Compound	Space group	Case	Theory	Remark	(0/-) defect level above the top of the valence band [eV]
Gd3Al5O12	F-43m, No. 216	N incorporated on the O sublattice	ML-r2SCAN with HSE06 band edges	further charges may be stable	2.3